Surrogate-model predictions for real and hypothetical materials (not simulated directly).

ML-r²SCAN run on Ba-Cu-Ni compound BaCuNi6 (P4/mmm, tetragonal) finished: plasma frequency ωp = 3.6 eV
ML-r²SCAN run on Hf-Co-Ru compound Hf5CoRu4 (P4/mmm, tetragonal) finished: plasma frequency ωp = 3.6 eV